# Values estimated by a neural network for materials that may not exist

At the ML-r²SCAN level, Pt8Sn2Ga6Ti3Mg [No. 12] shows a solar absorptivity of the opaque material of 44.0 %.
At the ML-r²SCAN level, Ba3BO3P [No. 194] shows a conduction-band Fröhlich electron–phonon coupling constant of 2.97.